| Compound | Symmetry | Method | Result |
|---|---|---|---|
| YInGa2S6 (yttrium indium gallium sulfide) | C2/c, No. 15 | ML-r²SCAN | electronic contribution to the dielectric constant from r2SCAN 6.5 |
| Zn4SiS6 | Cc | ML-r2SCAN and r2SCAN+rVV10 | optical dielectric constant 5.3 |
| BiAlO3 (bismuth aluminum oxide) | Pcca, No. 54 | ML-HSE06, on the structure from r2SCANh | electronic contribution to the relative permittivity at the HSE06 level 4.1 |
| ErPSe4 | P-1, No. 2 | ML-HSE06 | optical dielectric constant 5.9 |
| Li2SrThF8 (lithium strontium thorium fluoride) | P1, No. 1 | ML-HSE06 | optical dielectric constant 2.2 |
| Sr5Si3F22 | P2_12_12, No. 18 | ML-HSE06 | optical dielectric constant 2.0 |
| K3GaV2O8 (potassium gallium vanadium oxide) | C2, No. 5 | ML-r²SCAN | optical dielectric constant 2.9 |
| pyrochlore Gd2Mo2O7 | - | ML-HSE06 | optical dielectric constant 5.6 |
| Ca2Co(BO3)2 | C2/m, No. 12 | ML-HSE06 | optical dielectric constant 3.2 |
| Tl2ZnGeTe4 | I-42m, No. 121 | ML-r²SCAN | electronic contribution to the dielectric constant from r2SCAN 12 |
| GaP6N11 | C2/m, No. 12 | ML-r²SCAN | electronic contribution to the dielectric constant from r2SCAN 4.6 |
| Pb2Nb2O7 (lead niobium oxide) | C2/m, No. 12 | ML-r²SCAN | optical dielectric constant 4.7 |
| Li2LaInSe4 (lithium lanthanum indium selenide) | I-42m, No. 121 | ML-r²SCAN | electronic contribution to the dielectric constant from r2SCAN 6.5 |
| FeSO4·H2O | C2/c, No. 15 | ML-r2SCAN+U and HSE06 | optical dielectric constant 2.6 |
| Ag2S | Cmcm | ML-r²SCAN | optical dielectric constant 8 |
| RbAlTcCl3O10 | P-1, No. 2 | ML-HSE06 | optical dielectric constant 2.8 |
| Y2GeTe4S5 | P-1, No. 2 | ML-HSE06 | optical dielectric constant 8 |
| K3NbSe4 (potassium niobium selenide) | Ima2, No. 46 | ML-r²SCAN | electronic contribution to the dielectric constant from r2SCAN 4.1 |
| Sr(IO3)2 | P-1 | ML-r2SCANh | optical dielectric constant 3.3 |
| Na2BaCe2O6 (sodium barium cerium oxide) | P2_1, No. 4 | ML-r²SCAN | electronic contribution to the dielectric constant from r2SCAN 4.0 |
| Sr4Mg2MoWO12 | Pm | ML-r²SCAN | electronic contribution to the dielectric constant from r2SCAN 4.3 |
| CsTl4Al5Ge5S20 | P-4, No. 81 | ML-HSE06 | optical dielectric constant 4.8 |
| NdFeTeO6 | P-31c, No. 163 | ML-r2SCAN+U and HSE06 | optical dielectric constant 3.9 |
| Hg3GeS2F6 | P-3m1, No. 164 | ML-HSE06 | optical dielectric constant 3.5 |